Output of a DFT surrogate for real and hypothetical materials (not simulated directly):

AgCo2Se3 [P-3m1] | ML-DFT (r2SCAN) | reflectance (550 nm): 47.7 %
Zr2Sc3Bi2As3Ir2 [Pnma] | ML-DFT (r2SCAN) | reflectance (550 nm): 48.8 %